* C14H20N6CoS4 (P-1): ML-r2SCAN+rVV10 electron effective mass 20.0 m_e
* Sr8Tl3InAg4S16 (Cmcm): ML-r2SCAN electron effective mass 0.34 m_e
* Cr3Sb2Te5 (I-43m): ML-r2SCAN electron effective mass 0.93 m_e
* BaCa3Te4Se12 (Cc): ML-r2SCAN+rVV10 electron effective mass 0.47 m_e
* AlTlFe2RhF12 (P212121): ML-r2SCAN+U electron effective mass 24.8 m_e
* KLi2Rh3O6 (C2/m): ML-r2SCAN electron effective mass 1.98 m_e
* YbIn3Ga8N12 (P1): ML-r2SCAN, without spin-orbit coupling, over all directions electron effective mass 0.42 m_e
* Sr2AlOsO6 (Fm-3m): ML-r2SCAN electron effective mass 0.96 m_e
* BiIn(PSe4)2 (I-4m2): ML-r2SCAN electron effective mass 0.42 m_e
* barium gallate (P21/c): ML-r2SCAN electron effective mass 0.38 m_e
* NiMn4O5 (P1): ML-r2SCAN+U electron effective mass 0.42 m_e
* Y2CuZrO6 (P21/c): ML-r2SCAN+U electron effective mass 5.3 m_e
* Sr3CaN2I2 (Cm): ML-r2SCAN+rVV10 electron effective mass 0.61 m_e
* CaHgAs2O7 (P-1): ML-r2SCAN electron effective mass 0.42 m_e
* niobium pentoxide (P-1): ML-r2SCAN electron effective mass 1.50 m_e
* KRb2Ag3P2 (R-3m): ML-r2SCAN+rVV10 electron effective mass 0.32 m_e